# ML estimates for possibly hypothetical materials (not calculations)

Compound	Symmetry	Method	Remark	Result
Sc8Se	P-62m	ML-r²SCAN+rVV10, quasi-harmonic to first order	-	mean linear thermal expansion at 300 K by r2SCAN 11.0 10⁻⁶/K
amorphous magnesium zirconium germanium oxide (Zr/(Mg+Zr+Ge) = 0.12, Ge/(Mg+Zr+Ge) = 0.05)	-	ML-r²SCAN	a learned potential made the glass	static dielectric constant 12.0